Machine-learning estimates, not calculations

Formula; Method; Remark; Interfacial work of separation [J m-2]
Fm-3m HgF2 (110)/Pmc2_1 ScAlN2 (010) [wurtzite (10-10)] stack; ML-estimated r²SCAN+rVV10; -; 2.87
Pnnm PtGe2(110) on F-43m CdTe(100); ML-estimated r²SCAN+rVV10; this method failed a lab check: work of separation; 0.51